A fitted model's guesses for real and hypothetical materials (not first-principles results):

Nd2Fe2O3S2 [I4/mmm] by ML-r²SCAN and HSE06 → strongest infrared line wavenumber 346 cm⁻¹
Ra3GeO5 [R3m] by ML-r2SCAN → strongest infrared line wavenumber 616 cm⁻¹